Machine-learning estimates

SnNiSc$_{2}$Si$_{2}$O$_{10}$ (space group P$\bar{1}$), scandium vacancy, under the most favorable growth conditions for the defect / ML-r2SCAN with HSE06 band edges (remark: further charges may be stable) / defect formation energy E^f for a mid-gap Fermi level: 2.41 eV
CdMg$_{2}$Se$_{3}$ (space group F$\bar{4}$3m), selenium vacancy, under the most favorable growth conditions for the defect / ML-r2SCAN with HSE06 band edges (remark: further charges may be stable) / defect formation energy E^f for a mid-gap Fermi level: 1.92 eV
magnesium diselenite (space group Pbcn), zinc substituting for magnesium, under the most favorable growth conditions for the defect / ML-r2SCAN with HSE06 band edges (remark: further charges may be stable) / defect formation energy E^f for a mid-gap Fermi level: 0.23 eV
CaGe2Ru2O9 (space group P321), interstitial Ge, in the growth that favours it most / ML-r2SCAN with HSE06 band edges (remark: further charges may be stable) / defect formation energy E^f for a mid-gap Fermi level: 2.77 eV
carbon dioxide (space group Pa$\bar{3}$), beryllium substituting for carbon / an ML model of the study of a defect (r2SCAN+rVV10, against HSE06's band edges, with one trapped carrier's self-interaction removed) (remark: further charges may be stable) / defect formation energy at mid-gap under the most favorable growth conditions: 3.29 eV
Y$_{3}$LaO$_{6}$ (space group Ia$\bar{3}$), gold interstitial / an ML model of the study of a defect (r2SCAN, against HSE06's band edges) (remark: further charges may be stable) / defect formation energy at mid-gap under the most favorable growth conditions: 3.61 eV
Al$_{2}$Ba$_{3}$P$_{4}$ (space group Pnma), hydrogen interstitial / an ML model of the study of a defect (r2SCAN+rVV10, against HSE06's band edges) (remark: further charges may be stable) / defect formation energy at mid-gap under the most favorable growth conditions: 0.95 eV
BeHg$_{2}$Te$_{3}$ (space group Cmc2$_{1}$), nitrogen substituting for tellurium, under the most favorable growth conditions for the defect / ML-r2SCAN+rVV10 with HSE06 band edges (remark: further charges may be stable) / defect formation energy E^f for a mid-gap Fermi level: 3.19 eV
Bi$_{2}$Sr$_{2}$O$_{2}$S$_{3}$ (space group C2/m), tin substituting for bismuth, under the most favorable growth conditions for the defect / ML-r2SCAN with HSE06 band edges (remark: further charges may be stable) / defect formation energy E^f for a mid-gap Fermi level: 0.74 eV
antifluorite beryllium carbide, nitrogen substituting for carbon, under the most favorable growth conditions for the defect / ML-r2SCAN with HSE06 band edges (remark: further charges may be stable) / defect formation energy E^f for a mid-gap Fermi level: 1.06 eV
Cd$_{2}$HgSeS$_{2}$ (space group Cmc2$_{1}$), fluorine substituting for sulfur, under the most favorable growth conditions for the defect / ML-r2SCAN+rVV10 with HSE06 band edges (remark: further charges may be stable) / defect formation energy E^f for a mid-gap Fermi level: 0.61 eV
bismuth antimonate (space group C2/c), bromine substituting for oxygen, under the most favorable growth conditions for the defect / ML-r2SCAN with HSE06 band edges (remark: further charges may be stable) / defect formation energy E^f for a mid-gap Fermi level: 2.15 eV